Surrogate-model predictions (not calculations).

HfAg₂Rb₂S₄(001) slab (C222, no. 21) | ML-r2SCAN+rVV10 | E_surf: 0.42 J m⁻²